crystal	symmetry	system	functional	remark	result
YCu7O12	I41/a	-	ML-r²SCAN and PBEsol+U	-	electronic permittivity 19.9
Pd(100) contact to ML WSSe (Se side down)	-	-	ML-r²SCAN+rVV10 with HSE06 band edges	this method failed a lab check	electron barrier 1.25 eV
ReCoSi3	Pbcn	(211) surface	ML-r2SCAN	-	surface energy 2.11 J/m2
orthorhombic AuRh2Y6	Immm, #71	-	ML-r2SCAN	-	shear modulus 22.8 GPa
(SiO2)0.483(MgO)0.393(Y2O3)0.124 glass	-	-	ML-HSE06	a learned potential made the glass	predicted gap with tail states 5.52 eV
trigonal Sb6Mg3Be	P-3, #147	-	ML-r2SCAN	-	formation energy -0.16 eV/atom
rhombohedral Y3NiS6	R-3, #148	-	ML-r2SCAN	-	formation energy -1.80 eV/atom
rhombohedral CrGa3Cd2O8	R-3m, #166	-	ML-r²SCAN+U	-	hole mass 6.8 m_e
tetragonal In2CdGeAs4	I-42m, #121	V_As center	ML-HSE06	further charges may be stable	transition level above valence band (+1/0) 0.46 eV
Pb(001) in contact with Ta3N5(110) (pseudobrookite type)	-	-	ML-r²SCAN+rVV10	this method failed a lab check	work of separation 0.62 J/m²
amorphous Ti38Mg32Hf25Si5 oxide	-	-	ML-r²SCAN with HSE06's shift	a learned potential made the glass; this method failed a lab check	predicted Tauc gap 4.37 eV
rhombohedral TbFe3Sc4O12	R32, #155	-	ML-r²SCAN+U	-	formation energy -3.08 eV/atom
amorphous Hf85Sc15 oxide	-	-	ML-r²SCAN+rVV10	a learned potential made the glass	Young's modulus 150 GPa
orthorhombic Fe2S3(010) slab	Pna21, #33	from the bulk band edges	ML-HSE06	-	ionization potential 6.83 eV
monolayer GeS on 1T-TaS2	-	-	ML-r²SCAN+rVV10 with HSE06 band edges	this method failed a lab check	electron barrier 1.94 eV
Ag4BeTeO6	P-1	-	ML-r²SCAN+U and HSE06	-	electronic permittivity 4.59
C2/m CoGe(001) on Pca21 HfO2(100)	-	-	ML-r²SCAN+rVV10	this method failed a lab check	work of separation 1.63 J/m²
orthorhombic HfSc4P5	Immm, #71	-	ML-r²SCAN+rVV10	-	bulk modulus 115 GPa
hexagonal RhAg2(10-12) slab	P63/mmc, #194	-	ML-r2SCAN	-	work function 4.52 eV
B dissolved in Co (hcp) at 600 K	-	-	ML-r2SCAN	-	free energy of segregation to grain boundaries -1.31 eV
TiAl2/diamond(111) metal-semiconductor junction	-	-	ML-r²SCAN with HSE06 band edges	this method failed a lab check	electron barrier 4.07 eV
Nd₂(CN₂)₃ (neodymium carbodiimide)	#167	Co replacing Nd	ML-r²SCAN with HSE06 band edges	further charges may be stable; 4f levels left out	transition level above valence band (+1/0) 0.94 eV
tetragonal In7Ga8Cu15BiAgTe32(201) slab	P-4, #81	-	ML-r2SCAN	-	surface energy 0.36 J/m2
(GeO2)0.616(SiO2)0.238(Al2O3)0.081(ZnO)0.065 glass	-	-	ML-r²SCAN+rVV10	a learned potential made the glass	density 3.37 g/cm³